IIRC the ML-estimated coefficient of thermal conductivity of Pd0.99Cu0.01 is around 261 W/(m K). The ML-estimated coefficient of thermal conductivity of Gd3AlO6 (room temperature) is 5.3 W/(m K).